Estimated by a model fitted to DFT

At the estimated r2SCAN+rVV10 level, Pb(111) on HfSi2(111) (C49 structure) (remark: this method has passed no lab check, and failed one on pairs that react) shows a reversible work per unit area to separate the interface into two free surfaces of 1.19 J/m².
According to estimated r2SCAN+rVV10, Rh₂P (111) deposited on BaCu₂S₂ (101) (remark: this method failed a lab check: work of separation) has a work per unit area to separate the interface into two free surfaces of 1.48 J/m².
According to estimated r2SCAN+rVV10, Imm2 Cu2SnTe3(101) on P-3m1 ZrS2(0001) (remark: this method failed a lab check: work of separation) has a work per unit area to separate the interface into two free surfaces of 0.39 J/m².
According to estimated r2SCAN+rVV10, a Zr (0001)/TiSi-terminated Ti₅Si₃ (0001) stack (remark: this method has passed no lab check, and failed one on pairs that react) has a reversible work per unit area to separate the interface into two free surfaces of 3.6 J/m².
At the estimated r2SCAN+rVV10 level, CoSn₂ (101) deposited on CuInSe₂ (101) (remark: this method failed a lab check: work of separation) shows a work per unit area to separate the interface into two free surfaces of 0.79 J/m².
At the estimated r2SCAN+rVV10 level, Fm-3m Rh2P(110) on I4/mmm In(001) shows a work per unit area to separate the interface into two free surfaces of 2.53 J/m².
According to estimated r2SCAN+rVV10, Cr(110) on ScPO4(100) (zircon structure) (remark: this method failed a lab check: a work of adhesion's change between two substrates) has a reversible work per unit area to separate the interface into two free surfaces of 0.94 J/m².
According to estimated r2SCAN+rVV10, Im-3m Ra(110) on P-62m TaN(10-11) has a work per unit area to separate the interface into two free surfaces of 1.48 J/m².
According to estimated r2SCAN+rVV10, Pd₃S (001) deposited on Ta₂C (0001) has a work per unit area to separate the interface into two free surfaces of 4.13 J/m².
At the estimated r2SCAN+rVV10 level, Ti₉Se₂ (100) deposited on Sr₂TiO₄ (110) (remark: this method failed a lab check: work of separation) shows a work per unit area to separate the interface into two free surfaces of 2 J/m².
At the estimated r2SCAN+rVV10 level, R-3m RbSmSe2(0001) on P4/nmm TmOI(001) shows a work per unit area to separate the interface into two free surfaces of 0.26 J/m².
According to estimated r2SCAN+rVV10, I4/m Nb5Se4(110) on F-43m BN(110) (remark: this method failed a lab check: work of separation) has a work per unit area to separate the interface into two free surfaces of 0.85 J/m².